Estimates for ideal, clean interfaces

With ML-estimated r2SCAN+rVV10, we obtain for the monoclinic NbAs$_{2}$(001)/CaFe2O4-type SrY$_{2}$O$_{4}$(101) interface (remark: this method failed a lab check: work of separation) a work of interfacial separation of 1.24 J/m². With ML-estimated r2SCAN+rVV10, we obtain for the tetragonal Tb$_{2}$O$_{2}$Te(102)/rhombohedral NaInSe$_{2}$(01-12) interface a work of interfacial separation of 0.57 J/m². With ML-estimated r2SCAN+rVV10, we obtain for Pm-3m LaSn3(110) on Pm-3m FeRh(110) a work of interfacial separation of 2.38 J/m². With ML-estimated r2SCAN+rVV10, we obtain for the cubic TiN(100)/cubic SrMg(110) interface a work of interfacial separation of 1.24 J/m².